Estimates for ideal, clean interfaces

At the surrogate r²SCAN+rVV10 level, the ZrB12(110)/tetragonal HfO2(001) interface (remark: this method failed a lab check: work of separation) shows a work of interfacial separation of 2 J/m^2.
At the surrogate r²SCAN+rVV10 level, P6/mmm ThNi2(10-10) on C2/m Pt3Si(10-1) shows a work of interfacial separation of 3.8 J/m^2.
At the surrogate r²SCAN+rVV10 level, the Pt3Ge(211)/NaN3(01-12) interface (remark: this method failed a lab check: work of separation) shows a work of interfacial separation of 0.6 J/m^2.
According to surrogate r²SCAN+rVV10, the hexagonal C(0001)/PbS(111) interface (remark: this method failed a lab check: work of separation) has a work of interfacial separation of 0.3 J/m^2.